formula; symmetry; case; method; remark; result
Li2BeGeS4; I-42m, No. 121; (001) face; an ML model of the study of adsorption in HSE06+D4 (starting from r²SCAN+rVV10's structures); -; adsorption energy of oxygen from HSE06 with the D4 dispersion correction 1.6 eV
P6422 TaSi2(10-10) on P4/nmm PbBrF(001); -; -; ML-r²SCAN+rVV10; this method failed a lab check; ideal work of separation 0.8 J m⁻²
Ba3SrCa2Te6; C2/m, No. 12; -; ML-HSE; -; high-frequency dielectric constant ε∞ 5.5
V2C in contact with diamond(110); -; -; ML-r²SCAN with HSE06 band edges; this method failed a lab check; electron Schottky barrier 4.3 eV
AgAlSeS; I212121, No. 24; -; ML-r²SCAN and r²SCAN+rVV10; -; high-frequency dielectric constant ε∞ 5.7
monolayer SnSe2 on Tl(10-10); -; -; ML-r²SCAN+rVV10 with HSE06 band edges; this method failed a lab check; electron Schottky barrier 0.1 eV
orthorhombic Pd3Te2(010)/rhombohedral BaTiO3(11-20) Schottky contact; -; -; ML-r²SCAN+rVV10 with HSE06 band edges; this method failed a lab check; electron Schottky barrier 0.6 eV
BeZnSi2As4; I-42m; -; ML-r²SCAN; -; shear elastic modulus 56 GPa